# ML estimates for real and hypothetical materials

[ML-r2SCAN+rVV10] Ga₂CaTe₄ (Imma): shear modulus G = 16.0 GPa
[ML-r2SCAN+rVV10 with HSE06 band edges] platinum ditelluride contact to 1L α-In₂Se₃ (tetrahedral indium down) (remark: this method failed a lab check): Schottky barrier Φn = 0.39 eV
[ML-r2SCAN with HSE06 band edges] ZrNi on Si(110) (remark: this method failed a lab check): Schottky barrier Φn = 0.38 eV
[ML-r2SCAN+rVV10] glassy As₁₂K₃₆Sb₂₄Te₂₈ (remark: a learned potential made the glass): E_form = -0.46 eV/atom
[an ML model of a learned potential] glassy Mg₀.₇₇Al₀.₂₃OxNy (N/(N+O) = 0.39): mass per unit volume = 2.92 g/cm³
[ML-r2SCAN+rVV10] Ag3TaF8 (P1): conduction-band effective mass = 0.69 m_e
[ML-r²SCAN] Sn₄La₃Sb (I4/mcm): plasma frequency = 2.20 eV
[ML-r2SCAN+rVV10] glassy ZnO-GeO₂-Ga₂O₃ (37.3 mol% GeO₂ and 13 mol% Ga₂O₃, balance ZnO) (remark: a learned potential made the glass): density (d) = 5.01 g/cm³
[ML-r2SCAN with HSE06's shift] glassy Se₂₈Sn₁₇Te₅₅ (remark: a learned potential made the glass; this method failed a lab check): estimated Tauc gap energy ET = 0.59 eV
[ML-r²SCAN] PdSe (P4₂/m), for T = 300 K: lattice thermal conductivity κl in the absence of isotopic disorder = 11.2 W m⁻¹ K⁻¹
[ML-r²SCAN] Ga (Fm3̄m), hafnium dissolved at low concentration: solution enthalpy referenced to the pure solute element = -0.98 eV
[ML-r²SCAN] N in Cu at 700 K: grain boundary segregation free energy = -0.59 eV
[ML-r²SCAN] Os₃Ta₃C (Fd3̄m), Os/Ta site exchange, charge: 0: energy required to interchange two atoms on nearby lattice sites = 1.73 eV
[ML-r²SCAN] BaZr3Zn2N6 (R3): conduction-band effective mass = 1.04 m_e
[ML-r2SCAN+rVV10] KLa(BH4)4 (P-42m): hole effective mass = 3.7 m_e
[ML-r²SCAN] NaKAs₂O₆ (Fm3̄m), (100) surface: surface energy = 0.57 J/m²
[ML-r2SCAN+U+rVV10] CuMnBr₄ (P1̄): hole effective mass = 2.88 m_e
[ML-RPBE] Ca2In7Ag2Te5 (C2221), (001) surface: OOH adsorption energy using the revised PBE functional of Hammer, Hansen and Nørskov = 3.28 eV
[ML-r2SCAN+rVV10] amorphous Se89Zr11 oxynitride with 42% N (remark: a learned potential made the glass): density (d) = 4.19 g/cm³
[ML-HSE] K₂SbAsS₄ (Pc), N replacing S (remark: further charges may be stable): trap level Et − Ev (0/-1) = 0.98 eV
[ML-r²SCAN] CuCsP₂S₆ (I4/mcm): static k value = 6.32
[ML-r2SCAN with HSE06 band edges] PdP₂ (C2/c), C replacing P (remark: further charges may be stable): trap level Et − Ev (0/-1) = 0.09 eV
[ML-r2SCAN+rVV10] SrCaY2Se4 (R-3m): bulk modulus = 65 GPa
[ML-r2SCAN+rVV10 with HSE06 band edges] Fm-3m Co2FeAl(110) on F-43m InP(100) (remark: this method failed a lab check): Schottky barrier Φn = 0.59 eV
[ML-r2SCAN+rVV10] MnMgCaP₂ (P3m1), neutral Ca-site vacancy, μ_Ca at the Ca-rich limit: energy of formation = 4.74 eV
[ML-r2SCAN+rVV10] monolayer GaSe on Ti3C2Cl2: energy per unit area to separate the interface into unrelaxed slabs = 0.23 J/m²
[ML-r2SCAN+rVV10] Be₂Ca₂Sb₃ (C2/m) (remark: without LO-TO splitting): maximum zone-center phonon frequency (no LO-TO splitting) = 495 cm-1
[ML-r2SCAN on a learned potential's paths] Pt₅ZrSi (P4/mmm), Ptᵢ migration, path: the easiest: migration energy = 1.23 eV
[ML-HSE06 with spin–orbit coupling] In₀.₁₈₇₅Ga₀.₈₁₂₅As₀.₇₅P₀.₂₅/Zn₀.₈₇₅Cd₀.₁₂₅Se heterostructure, strained to ZnSe (001) (remark: this method failed a lab check): Ec(Zn₀.₈₇₅Cd₀.₁₂₅Se) - Ec(In₀.₁₈₇₅Ga₀.₈₁₂₅As₀.₇₅P₀.₂₅) = 0.05 eV
[ML-r2SCAN+rVV10] BiRaBS₄ (C2/m) (remark: without LO-TO splitting): maximum zone-center phonon frequency (no LO-TO splitting) = 906 cm-1
[ML-r2SCAN+U] Fe₂GaCrGdO₇ (P1): conduction-band effective mass = 5.7 m_e
[ML-HSE] InAs (F-43m), Mo on As's site (remark: further charges may be stable): trap level Et − Ev (0/-1) = 0.44 eV